Estimates, from a fitted model

Columns: ML-estimated band gap [eV]; ML-estimated thermal conductivity k [W/m·K]; ML-estimated characteristic Debye temperature [K]; ML-estimated polycrystalline Young's modulus [GPa]
BiOBr₀.₈₂I₀.₁₈ is 2.12 0.86 162 55
Sn₃Se₄Cl is 1.12 0.85 176 36.0
thallium indium tin selenide Tl₀.₂In₀.₈Sn₀.₈Se₂ is 1.21 0.54 180 42.6
calcium barium zinc selenide Ca₀.₅Ba₁.₅ZnSe₃ is 2.54 0.81 222 61
RbSnCl₀.₆₄Br₂.₃₆ is 2.40 0.412 137 20.0
aluminum gallium arsenide Al₀.₄₆Ga₀.₅₄As is 1.99 15.4 357 108
copper lead iodide Cu₂PbI₄ is 2.08 0.59 118 21.9
rubidium yttrium aluminum sulfide RbY₀.₈Al₀.₂S₂ is 3.58 1.32 269 59
Fm-3m Na2LiRuF6 is 2.43 1.88 378 61
Eu₂Zn₄SeAs₂S₉ is 2.01 1.30 260 61
SnAs₂O₆ (No. 146) is 4.05 4.61 297 58
copper indium gallium selenide CuIn₀.₉Ga₀.₁Se₂ is 1.06 3.78 226 60
Ce₃In₂Ga₈Mo₃N₁₉ is 2.33 5.5 448 189
barium zinc mercury telluride BaZn₂Hg₂Te₅ is 1.09 0.374 160 44.4
rubidium cadmium hafnium sulfide Rb₂CdHf₂S₆ is 2.37 0.94 205 49.6
Tb₄GaSbSe₉ is 1.51 0.63 229 71